Estimated by a model fitted to DFT

We ran estimated r2SCAN+rVV10 on the tetragonal LaOF(001)/hexagonal WSe2(0001) interface and found that its W_sep is 0.3 J/m². We ran estimated r2SCAN+rVV10 on the marcasite-type CuSe2(010)/monoclinic ZrS3(001) interface (remark: this method failed a lab check: work of separation) and found that its W_sep is 0.3 J/m². When Pm-3n Cr3Si(110) on Fd-3m SrPd2(110) is calculated with estimated r2SCAN+rVV10, the W_sep is 3.4 J/m². We ran estimated r2SCAN+rVV10 on the orthorhombic PtGe(011)/hexagonal YCuO2(10-10) interface (remark: this method failed a lab check: work of separation) and found that its W_sep is 0.9 J/m². When a film of AgMg(110) on B-terminated ZrB2(0001) (aluminium diboride structure) is calculated with estimated r2SCAN+rVV10 (remark: this method has passed no lab check, and failed one on pairs that react), the W_sep is 3.3 J/m². When a film of Ag(001) on Nb2C(01−11) (anti-CdI2 structure) is calculated with estimated r2SCAN+rVV10 (remark: this method has passed no lab check, and failed one on pairs that react), the W_sep is 2.4 J/m². We ran estimated r2SCAN+rVV10 on a film of Tl(0001) on Y-terminated YB2(0001) (aluminium diboride structure) (remark: this method has passed no lab check, and failed one on pairs that react) and found that its W_sep is 1.6 J/m². When the rock-salt LaBi(100)/WC-type MoP(10-11) interface is calculated with estimated r2SCAN+rVV10, the W_sep is 1.9 J/m². We ran estimated r2SCAN+rVV10 on the C15 PrMg2(111)/rutile RuO2(101) interface and found that its W_sep is 4.8 J/m². When the tetragonal MnPd(110)/α-Ti2Se(010) interface is calculated with estimated r2SCAN+rVV10, the W_sep is 3.2 J/m². When the hexagonal YB2(11-20)/tetragonal Pb2ZrTiO6(110) [perovskite (100)] interface is calculated with estimated r2SCAN+rVV10 (remark: this method failed a lab check: work of separation), the W_sep is 1.9 J/m². We ran estimated r2SCAN+rVV10 on the rhombohedral KNdS2(10-14)/hexagonal BeO(10-10) interface and found that its W_sep is 0.8 J/m².